Estimates for ideal, clean interfaces

| compound | method | remark | ideal work of separation [J/m2] |
|---|---|---|---|
| L10 MnPt(001) with a cubic Laves phase PrPt2(100) overlayer | ML-r2SCAN+rVV10 | - | 3.7 |
| orthorhombic LaGaO3(001) with a rhombohedral ZnSnO3(11-20) overlayer | ML-r2SCAN+rVV10 | - | 2.9 |
| cubic HfW2(100) with a ZrSi2-type HfGe2(001) overlayer | ML-r2SCAN+rVV10 | - | 3.7 |
| cubic TiIr3(110) with a rhombohedral Y2C(10-14) overlayer | ML-r2SCAN+rVV10 | - | 4.4 |
| tetragonal CuInS2(101) with a cubic V3Sn(110) overlayer | ML-r2SCAN+rVV10 | this method failed a lab check: work of separation | 3.3 |
| orthorhombic CaBr2(100) with a SiC(100) [F-43m] overlayer | ML-r2SCAN+rVV10 | - | 1.5 |
| orthorhombic PdSi(101) with an orthorhombic YGe(001) overlayer | ML-r2SCAN+rVV10 | - | 2 |
| rhombohedral HgIn(01-12) with a tetragonal Ti5Te4(110) overlayer | ML-r2SCAN+rVV10 | - | 0.7 |
| P6222 NbGe2(10-10) on Pm-3m KTaO3(110) | ML-r2SCAN+rVV10 | this method failed a lab check: work of separation | 1.6 |
| P-6m2 LiPd(0001) on P4/mbm Hf3Ge2(100) | ML-r2SCAN+rVV10 | - | 3.7 |
| hexagonal MoSe2(0001) with an orthorhombic Si2N2O(110) overlayer | ML-r2SCAN+rVV10 | - | 0.3 |
| rhombohedral HgIn(01-12) with a tetragonal Nb4N5(001) overlayer | ML-r2SCAN+rVV10 | - | 1.2 |
| I4/mcm Nb5Ge3(110) on Pm-3m Ni3Si(110) | ML-r2SCAN+rVV10 | - | 5 |
| Fd-3m TiW(111) [bcc (111)] on I41/a SrWO4(112) | ML-r2SCAN+rVV10 | this method failed a lab check: work of separation | 1.9 |
| rock-salt MgO(100) with a cubic CdS(110) overlayer | ML-r2SCAN+rVV10 | - | 0.4 |
| I4/mmm TiGa3(001) on Fm-3m Ag(100) | ML-r2SCAN+rVV10 | - | 2.2 |
| monazite NdPO4(010) with a rhombohedral Bi(01-12) overlayer | ML-r2SCAN+rVV10 | this method failed a lab check: work of separation | 0.2 |
| TiSi2(010) [Cmcm] with a cubic VN(100) overlayer | ML-r2SCAN+rVV10 | - | 2.3 |
| rhombohedral Bi2Te2Se(0001) with a bcc Nb(110) overlayer | ML-r2SCAN+rVV10 | this method failed a lab check: work of separation | 2.2 |
| tetragonal Nb4N5(100) with an α-MoGe2(001) overlayer | ML-r2SCAN+rVV10 | - | 2.3 |
| rhombohedral RbTmS2(10-14) with a tetragonal CoSn2(110) overlayer | ML-r2SCAN+rVV10 | this method failed a lab check: work of separation | 0.8 |
| P4/mmm MnPt(110) on P63/mmc Ti2AlN(0001) | ML-r2SCAN+rVV10 | - | 4.7 |
| tetragonal V5Si3(100) with a cubic Mo3Si(100) overlayer | ML-r2SCAN+rVV10 | - | 5.3 |
| monoclinic Pt5Se4(001) with a rutile IrO2(100) overlayer | ML-r2SCAN+rVV10 | - | 1.5 |